ML estimates (not simulated directly)

Compound & Space group & System & Theory & Remark & Result \\
\hline
HgSnO2(OH)2 & C2/m & (100) surface & ML-r²SCAN+rVV10 & - & ionisation energy 6.44 eV \\
Ca2ScPaN4 & P2/m & - & ML-HSE06 & - & estimated E_gap 1.88 eV \\
Ag2W2O7 & No. 2 & C dopant on an O site & ML-r²SCAN with HSE06 band edges & further charges may be stable & charge-state transition level (+/0) referenced to the VBM 1.16 eV \\
Cs2CdBr2Cl2 & No. 40 & - & ML-r²SCAN+rVV10 & - & hole effective mass 4.1 m0 \\